ML-r2SCAN+rVV10, averaged at 300 K predicts that Na2AlInSe4 [Pna21] has a ⟨m<sub>h</sub>*⟩ of 1.6 m0.

ML-r2SCAN+U predicts that Ra<sub>2</sub>PaTiO<sub>6</sub> [P2<sub>1</sub>] has a hole effective mass of 8 m0.

ML-r2SCAN+rVV10 predicts that the interface between RuAl(110) and ZnO(10−10) (remark: this method failed a lab check) has a work of separation of 1.9 J/m².

ML-r2SCAN+rVV10 gives SnF<sub>4</sub>(001) grown on Ta<sub>3</sub>N<sub>5</sub>(001) (remark: this method failed a lab check) a work of separation of 0.6 J/m².

ML-HSE06 with spin–orbit coupling predicts that an In<sub>0.3125</sub>Ga<sub>0.6875</sub>As<sub>0.25</sub>P<sub>0.75</sub>/Al<sub>0.6875</sub>In<sub>0.3125</sub>As heterostructure grown on InP(001) (remark: this method failed a lab check) has a band offset VBM(In<sub>0.3125</sub>Ga<sub>0.6875</sub>As<sub>0.25</sub>P<sub>0.75</sub>) − VBM(In<sub>0.3125</sub>Al<sub>0.6875</sub>As) of 0.2 eV.

ML-r²SCAN gives a dilute Ga solute in fcc Cu an impurity solution energy relative to its pure element of -0.4 eV.

ML-r2SCAN+rVV10 gives single-layer phosphorene in contact with Fe(110) an ideal work of separation (unrelaxed) of 3.9 J/m².

ML-r2SCAN+rVV10 predicts that Si<sub>0.137</sub>B<sub>0.569</sub>N<sub>0.294</sub>:H glass (49 at.% H, 1.893 g/cc) (remark: a learned potential made the glass) has an E<sub>form</sub> of -0.3 eV atom⁻¹.

ML-r²SCAN gives SiYScON glass (16.2 at.% Si, 15.8 at.% Y, 6.6 at.% Sc, 52.2 at.% O and 9.2 at.% N) (remark: a learned potential made the glass) an E<sub>form</sub> of -3.1 eV atom⁻¹.

ML-r2SCAN+rVV10 gives the (331) surface of CaMg3Sc4Cu16 [F-43m] a vacuum work function of 3.8 eV.

ML-r²SCAN gives a (101) slab of Hf<sub>5</sub>Co<sub>6</sub>Al [Immm] a surface energy per unit area of 2.5 J/m².

ML-r²SCAN gives Sr6Ac4La2Si12O39 [P-1] a hole effective mass of 13 m0.

an ML model of a dielectric-dependent hybrid with spin–orbit coupling gives a CaSnO<sub>3</sub>/La<sub>0.5</sub>Y<sub>0.5</sub>Al<sub>0.75</sub>Sc<sub>0.25</sub>O<sub>3</sub> heterostructure grown on SrTiO<sub>3</sub>(001) (remark: this method failed a lab check) a band offset CBM(La<sub>0.5</sub>Y<sub>0.5</sub>Al<sub>0.75</sub>Sc<sub>0.25</sub>O<sub>3</sub>) − CBM(CaSnO<sub>3</sub>) of 2.4 eV.

ML-r2SCAN+rVV10 predicts that Cs<sub>6</sub>KRbCd<sub>4</sub>Cl<sub>16</sub> [C2] (at 300 K) has a lattice thermal conductivity without isotope scattering of 0.3 W m-1 K-1.

ML-r²SCAN gives Pd<sub>9</sub>ZnIn<sub>2</sub> [P4/mmm] a plasma energy of 4.8 eV.

ML-HSE06 gives NaSiB<sub>3</sub> [R-3m] an estimated bandgap energy of 2.7 eV.